1. crystalline CoSr–ZrO₂ interface, interfacial oxygen 7 nm⁻²: ML-r²SCAN (remark: a learned potential made the glass) work per unit area to separate the interface without relaxation 2.94 J/m²
2. BiNi–SiO₂ interface: ML-r²SCAN (remark: a learned potential made the glass) work per unit area to separate the interface without relaxation 0.04 J/m²
3. RuN–HfO₂ interface: ML-r²SCAN (remark: a learned potential made the glass) work per unit area to separate the interface without relaxation 2.01 J/m²
4. Mn₃Sr–HfO₂ interface: ML-r²SCAN (remark: a learned potential made the glass) work per unit area to separate the interface without relaxation 2.37 J/m²
5. largely disordered Lu–HfO₂ interface: ML-r²SCAN (remark: a learned potential made the glass) work per unit area to separate the interface without relaxation 4.81 J/m²
6. AlTl–Al₂O₃ interface: ML-r²SCAN (remark: a learned potential made the glass) work per unit area to separate the interface without relaxation 0.83 J/m²
7. PbSi₃–HfO₂ interface, interfacial oxygen 2 nm⁻²: ML-r²SCAN (remark: a learned potential made the glass) work per unit area to separate the interface without relaxation 2.05 J/m²
8. IrTl–Al₂O₃ interface, interfacial oxygen 4.5 nm⁻²: ML-r²SCAN (remark: a learned potential made the glass) work per unit area to separate the interface without relaxation 1.59 J/m²
9. La₃Ru–ZrO₂ interface: ML-r²SCAN (remark: a learned potential made the glass) work per unit area to separate the interface without relaxation 3.52 J/m²
10. PtZn on amorphous Al2O3: ML-r²SCAN (remark: a learned potential made the glass) work per unit area to separate the interface without relaxation 1.25 J/m²
11. crystalline Al3V on amorphous HfO2: ML-r²SCAN (remark: a learned potential made the glass) work per unit area to separate the interface without relaxation 2.01 J/m²
12. Si₃Al–Al₂O₃ interface: ML-r²SCAN (remark: a learned potential made the glass) work per unit area to separate the interface without relaxation 1.93 J/m²
13. CaAg–ZrO₂ interface: ML-r²SCAN (remark: a learned potential made the glass) work per unit area to separate the interface without relaxation 2.71 J/m²
14. crystalline Mg₃Mo–HfO₂ interface: ML-r²SCAN (remark: a learned potential made the glass) work per unit area to separate the interface without relaxation 2.35 J/m²
15. largely disordered Mo₃La–Al₂O₃ interface, interfacial oxygen 7 nm⁻²: ML-r²SCAN (remark: a learned potential made the glass) work per unit area to separate the interface without relaxation 2.66 J/m²
16. BaTc–Al₂O₃ interface: ML-r²SCAN (remark: a learned potential made the glass) work per unit area to separate the interface without relaxation 1.99 J/m²
17. Ru3Re on amorphous HfO2: ML-r²SCAN (remark: a learned potential made the glass) work per unit area to separate the interface without relaxation 2.07 J/m²
18. Zr₃Tl–ZrO₂ interface: ML-r²SCAN (remark: a learned potential made the glass) work per unit area to separate the interface without relaxation 3.19 J/m²
19. TlZr–SiO₂ interface: ML-r²SCAN (remark: a learned potential made the glass) work per unit area to separate the interface without relaxation 0.32 J/m²
20. crystalline V3Pb on amorphous HfO2: ML-r²SCAN (remark: a learned potential made the glass) work per unit area to separate the interface without relaxation 2.16 J/m²
21. CoAg–ZrO₂ interface: ML-r²SCAN (remark: a learned potential made the glass) work per unit area to separate the interface without relaxation 0.52 J/m²
22. crystalline Cr3V on amorphous ZrO2: ML-r²SCAN (remark: a learned potential made the glass) work per unit area to separate the interface without relaxation 3.63 J/m²
23. crystalline Mo₃WC₄–Al₂O₃ interface: ML-r²SCAN (remark: a learned potential made the glass) work per unit area to separate the interface without relaxation 0.88 J/m²
24. AlPd on amorphous ZrO2 with 4.5 O/nm² between them: ML-r²SCAN (remark: a learned potential made the glass) work per unit area to separate the interface without relaxation 3.81 J/m²